Output of a DFT surrogate (not first-principles results).

palladium tin telluride Pd₆SnTe [P4/mmm] by ML-PBEsol + SOC => electron-phonon resistivity at 300 K 33.7 μΩ cm
scandium tungsten nitride Sc₃WN₅ [P1] by ML-r²SCAN => electronic contribution to the dielectric constant 8.7
Ag₃Cs₂Hf₂PdTi [Amm2], (010) slab by ML-r²SCAN => E_vac − EF 1.74 eV
V(110) on SnO2(110) (rutile structure) by ML-r²SCAN+rVV10 (remark: this method failed a lab check) => work of interfacial separation per unit area 3.94 J/m2